NiRuS$_2$ (P$\bar{4}$m2) was studied in ML-r2SCAN+rVV10, where its cohesive energy per atom equals 4.86 eV/atom.
Within ML-r2SCAN+rVV10, La6Zr10Bi2Te15O (P1) is found to have a cohesive energy per atom of 5.26 eV/atom.
Mo$_2$Pt$_9$Mg (P4/mmm) was studied in ML-r2SCAN, where its cohesive energy per atom equals 5.75 eV/atom.
Within ML-r2SCAN, NiPd$_2$Ga$_8$ (C2/m) is found to have a cohesive energy per atom of 3.52 eV/atom.
Sr$_2$Ca$_3$O$_{10}$ (P1) was studied in ML-r2SCAN, where its cohesive energy per atom equals 4.65 eV/atom.
Within ML-r2SCAN, Cs$_2$TeCl$_2$F$_4$ (P$\bar{1}$) is found to have a cohesive energy per atom of 3.35 eV/atom.
RuOsSi$_4$ (Cm) was studied in ML-r2SCAN, where its cohesive energy per atom equals 5.92 eV/atom.
Fe$_6$GaCu (Cmmm) was studied in ML-r2SCAN, where its cohesive energy per atom equals 4.35 eV/atom.
Within ML-r2SCAN, Sc$_7$Co$_{35}$Te$_3$P$_{22}$ (Immm) is found to have a cohesive energy per atom of 4.79 eV/atom.
Within ML-r2SCAN, Hf3TiC4 (Pm-3m) is found to have a cohesive energy per atom of 7.80 eV/atom.
Within ML-r2SCAN+rVV10, Cs$_2$SnAs$_2$S$_6$ (P$\bar{3}$) is found to have a cohesive energy per atom of 3.46 eV/atom.
Al$_{31}$FeN$_{32}$ (P$\bar{4}$3m) was studied in ML-r2SCAN, where its cohesive energy per atom equals 5.80 eV/atom.
Ni$_3$RhMo$_2$ (Fddd) was studied in ML-r2SCAN, where its cohesive energy per atom equals 5.19 eV/atom.
BiCl3 (R3m) was studied in ML-r2SCAN+rVV10, where its cohesive energy per atom equals 2.77 eV/atom.
Fe2CBi2 (R-3m) was studied in ML-r2SCAN+rVV10, where its cohesive energy per atom equals 4.29 eV/atom.
Within ML-r2SCAN+rVV10, C$_8$H$_8$INO$_4$S (P$\bar{1}$) is found to have a cohesive energy per atom of 4.66 eV/atom.
Cs2IrCl2Br4 (I4/mmm) was studied in ML-r2SCAN+rVV10, where its cohesive energy per atom equals 3.27 eV/atom.
Within ML-r2SCAN, Ca$_2$CoPd$_3$Al$_4$ (P$\bar{4}$m2) is found to have a cohesive energy per atom of 4.20 eV/atom.
Within ML-r2SCAN, FeAu12Sn3 (P4/mmm) is found to have a cohesive energy per atom of 3.45 eV/atom.
La$_3$Nb$_3$Co$_8$Ru$_4$ (Pmmm) was studied in ML-r2SCAN, where its cohesive energy per atom equals 5.28 eV/atom.
HoPtIn (P-62m) was studied in ML-r2SCAN, where its cohesive energy per atom equals 5.23 eV/atom.
Within ML-r2SCAN, Ta$_2$Ru$_3$Y (P4/mmm) is found to have a cohesive energy per atom of 7.00 eV/atom.
Y$_2$GaSe (P6$_3$/mmc) was studied in ML-r2SCAN+rVV10, where its cohesive energy per atom equals 4.94 eV/atom.
Within ML-r2SCAN, AlPGa (P63/mmc) is found to have a cohesive energy per atom of 3.48 eV/atom.